{"formula": "tetragonal Y8MgCd3Se16", "sg": "P-4m2", "xc": "ML-r2SCAN+rVV10", "mh* [m₀]": 1.00}
{"formula": "β-Al0.5In0.5GaO3/β-(Al0.625Ga0.375)2O3 interface, pseudomorphic on β-Ga2O3(−201)", "xc": "an ML model of a dielectric-dependent hybrid with spin–orbit coupling", "remark": "this method failed a lab check", "VBO (β-Al0.5In0.5GaO3 − β-Al1.25Ga0.75O3) [eV]": 0.68}
{"formula": "amorphous Al64P26Si10 oxide", "xc": "ML-r2SCAN+rVV10", "remark": "a learned potential made the glass", "density (d) [g/cm3]": 2.75}
{"formula": "Be(0001) on TaN(110) (rock salt structure)", "xc": "ML-r2SCAN+rVV10", "remark": "this method failed a lab check", "separation work [J/m2]": 3.49}
{"formula": "Pt", "sg": "Fm-3m", "case": "dilute V solute", "xc": "ML-r²SCAN", "impurity solution energy relative to its pure element [eV]": -2.62}
{"formula": "LaNi3Cu", "sg": "Imma", "case": "(011) surface", "xc": "ML-r²SCAN", "work function Φ [eV]": 3.15}
{"formula": "trigonal Hf5Zr5N11", "sg": "P3m1", "xc": "ML-r²SCAN", "average linear thermal expansion coefficient at 300 K [ppm/K]": 6.7}
{"formula": "trigonal Sr3CaMg8Sn3As (10-11)", "sg": "P3", "xc": "ML-r²SCAN", "work function Φ [eV]": 3.02}
{"formula": "ErU2In4", "sg": "Pnma", "xc": "ML-HSE06", "remark": "4f levels left out", "predicted E_gap [eV]": 0.00}
{"formula": "triclinic ZnNiF6 (10-1)", "sg": "P-1", "xc": "ML-r²SCAN", "specific surface energy [J/m2]": 0.44}
{"formula": "hexagonal Cs6Ni4Bi2Se11", "sg": "P6_3/m", "xc": "ML-HSE06", "predicted E_gap [eV]": 1.53}
{"formula": "cubic In3GaAs4", "sg": "P-43m", "case": "H interstitial, in the growth that favours it most", "xc": "ML-r2SCAN+rVV10 with HSE06 band edges", "remark": "further charges may be stable", "defect formation energy with EF halfway between the VBM and CBM [eV]": 1.52}
{"formula": "In0.125Al0.25Ga0.625P/ZnS0.5625Se0.1875Te0.25 interface, pseudomorphic on GaAs(001)", "xc": "ML-HSE06 with spin–orbit coupling", "remark": "this method failed a lab check", "VBO (In0.125Al0.25Ga0.625P − ZnS0.5625Se0.1875Te0.25) [eV]": 0.19}
{"formula": "zirconium nitride (100) [Fm-3m] on a calcium iodide (0001) [P-3m1] substrate, coincidence cell 2", "xc": "ML-r2SCAN+rVV10 with HSE06 band edges", "remark": "this method failed a lab check", "electron barrier height [eV]": 0.20}
{"formula": "monoclinic Nb6V3O11", "sg": "C2", "xc": "ML-HSE06", "predicted E_gap [eV]": 0.95}
{"formula": "copper gallium diselenide (101) [I-42d] deposited on cadmium sulfide (100) [F-43m]", "xc": "ML-r2SCAN+rVV10 with HSE06 band edges", "VBO (CuGaSe2 − CdS) [eV]": 1.07}
{"formula": "amorphous Si72Ca28 oxynitride with 37% N", "xc": "ML-r2SCAN+rVV10", "remark": "a learned potential made the glass", "density (d) [g/cm3]": 2.79}
{"formula": "ZnGeS2", "sg": "P-1", "xc": "ML-r2SCAN+rVV10", "enthalpy of formation [eV/atom]": -0.55}
{"formula": "KNb0.5Sb0.5O3/PbZr0.25Ti0.75O3 interface, pseudomorphic on PbTiO3(001)", "xc": "an ML model of a dielectric-dependent hybrid with spin–orbit coupling", "remark": "this method failed a lab check", "CBO (PbZr0.25Ti0.75O3 − KNb0.5Sb0.5O3) [eV]": -0.90}
{"formula": "tetragonal Ba2Zn4SbSi3", "sg": "P-4m2", "case": "neutral vacancy on the Si sublattice, Si-rich", "xc": "ML-r²SCAN", "ΔEf [eV]": 0.42}
{"formula": "monoclinic Li2Hf3O7", "sg": "P2_1/m", "xc": "ML-HSE06", "enthalpy of formation [eV/atom]": -3.24}
{"formula": "La2InGe2", "sg": "Pbam", "xc": "ML-r²SCAN", "bulk modulus B [GPa]": 60}
{"formula": "orthorhombic Na3AlGeO5", "sg": "Pna2_1", "xc": "ML-r²SCAN", "shear modulus [GPa]": 34.8}
{"formula": "triclinic CsRb2Sc2AlF12", "sg": "P-1", "xc": "ML-r²SCAN", "effective mass of electrons [m₀]": 13.3}